Estimated by a model fitted to DFT

a cubic TaN(100)/L10 NbIr(110) stack was studied in surrogate r2SCAN+rVV10, where its work of separation equals 3.64 J/m².

Within surrogate r2SCAN+rVV10, a marcasite-type CuSe₂(010)/trigonal MgI₂(0001) stack (remark: this method failed a lab check: work of separation) is found to have a work of separation of 0.21 J/m².

a cubic Nb₃Pt(110)/cubic AcH₂(110) stack was studied in surrogate r2SCAN+rVV10, where its work of separation equals 2.3 J/m².

a tetragonal CuAl₂(101)/tetragonal YSi₂(001) stack was studied in surrogate r2SCAN+rVV10, where its work of separation equals 2.36 J/m².

Within surrogate r2SCAN+rVV10, Pnma Cr3C2(001) on R-3m Ge4As2Te7(0001) (remark: this method failed a lab check: work of separation) is found to have a work of separation of 2.21 J/m².

Within surrogate r2SCAN+rVV10, a hexagonal ZrB₂(101̄1)/β-Mo₂N(001) stack is found to have a work of separation of 3.66 J/m².

Within surrogate r2SCAN+rVV10, Pm-3m YAg(110) on P63/mmc Ti2AlN(0001) is found to have a work of separation of 3 J/m².

F-43m SiGe(110) on P-43m Cu3NbSe4(110) was studied in surrogate r2SCAN+rVV10, where its work of separation equals 1.05 J/m².

a γ′-Cu₃Al(100)/hexagonal ZrNi₃(101̄0) stack was studied in surrogate r2SCAN+rVV10, where its work of separation equals 4.01 J/m².

Fm-3m ScS(100) on Pm-3n Mo3Ge(100) was studied in surrogate r2SCAN+rVV10, where its work of separation equals 2 J/m².

Within surrogate r2SCAN+rVV10, a tetragonal CuGaTe₂(110)/rhombohedral RbSmSe₂(0001) stack is found to have a work of separation of 0.24 J/m².

Within surrogate r2SCAN+rVV10, Fd-3m LuIr2(111) on P63/mmc Os(0001) is found to have a work of separation of 5.58 J/m².

Within surrogate r2SCAN+rVV10, a CsCl-type TmTl(111)/rhombohedral MgAl₂Se₄(0001) stack (remark: this method failed a lab check: work of separation) is found to have a work of separation of 0.87 J/m².

Within surrogate r2SCAN+rVV10, a tetragonal FeGa₃(101)/orthorhombic NaAlF₄(010) stack is found to have a work of separation of 0.33 J/m².

Within surrogate r2SCAN+rVV10, a cubic TaN(100)/CsCl-type YbIn(100) stack is found to have a work of separation of 1.65 J/m².

a tetragonal Ta₃B₂(110)/cubic TiN(100) stack was studied in surrogate r2SCAN+rVV10, where its work of separation equals 2.65 J/m².